Estimated by a model fitted to DFT

[ML-estimated HSE06] 4H-SiC (P63mc), Ge on C's site next to S on C's site: binding energy E_b (Ge_{C}^{0} + S_{C}^{+} ⇌ (Ge_{C}–S_{C})^{+}, > 0 is attractive) = -0.08 eV